Surrogate-model predictions

| Compound | Symmetry | Case | Theory | Binding energy (positive if they attract) (Be_i(+2) + Li_i(+1) → Be_i–Li_i(+3)) [eV] |
|---|---|---|---|---|
| monoclinic HfO2 | P21/c | interstitial Be next to interstitial Li | ML-estimated HSE06 | -0.27 |